{"formula": "Fe3S4 (2L)", "xc": "ML-r2SCAN+rVV10", "remark": "this method failed a lab check", "W_sep [J m⁻²]": 0.381}
{"formula": "NaCa2AlSe4", "sg": "Pm", "xc": "ML-DFT-r2SCAN", "formation enthalpy [eV/atom]": -1.71}
{"formula": "Cu2HgGeSeS3", "sg": "Pmn21", "case": "Vac_{S}^0 center, S-rich", "xc": "ML-r2SCANh", "formation energy E_f [eV]": 1.68}
{"formula": "Ti2ScCo", "sg": "Fm-3m", "case": "(211) face", "xc": "ML-DFT-r2SCAN", "work function Φ [eV]": 3.38}
{"formula": "Y3AgAl", "sg": "Cmcm", "xc": "ML-DFT-r2SCAN", "formation enthalpy [eV/atom]": -0.30}
{"formula": "amorphous SiO2-ZnO-Al2O3 (molar ratio 66.7:27.5:5.8)", "xc": "ML-r2SCAN+rVV10", "remark": "a learned potential made the glass", "Young's modulus (Y) [GPa]": 68}
{"formula": "amorphous Al67Mg21As12 oxide", "xc": "ML-DFT-r2SCAN", "remark": "a learned potential made the glass", "per-atom formation energy [eV/atom]": -2.93}
{"formula": "Bi(0001)/TiAl-terminated Ti3AlC(001) (antiperovskite type) interface", "xc": "ML-r2SCAN+rVV10", "remark": "this method failed a lab check", "ideal work of separation [J m⁻²]": 1.25}
{"formula": "P4mm BaTiO3(100) on Fm-3m RbF(100)", "xc": "ML-r2SCAN+rVV10 with HSE06 band edges", "VBO (film − the substrate) [eV]": 2.85}
{"formula": "C14H4N4O2S2", "sg": "P21/c", "xc": "ML-DFT-HSE06", "predicted band-gap energy [eV]": 2.24}
{"formula": "Sr3Hf6MgHg2S18", "sg": "C2", "xc": "ML-DFT-r2SCAN", "average electron effective mass [m₀]": 0.86}
{"formula": "Mn2AlFe3Si3", "sg": "Pnma", "xc": "ML-DFT-r2SCAN", "compression modulus [GPa]": 153}